# A fitted model's guesses for materials that may not exist

CsKAu2O2 [Amm2, orthorhombic] was studied in ML-r²SCAN+rVV10, where its hole effective mass along the c axis equals 4 m_e.
SrBaCo2Sn4 [Amm2, orthorhombic] was studied in ML-r²SCAN, where its imaginary part of the interband dielectric function at 3 eV equals 13.
Ti2Ag6PdAu9 [P2] was studied in ML-r²SCAN, where its lightness (L*) equals 83.
Ag2Pd3IrSi4 [P4mm, tetragonal] was studied in ML-r²SCAN, where its reflectance at 450 nm equals 49 %.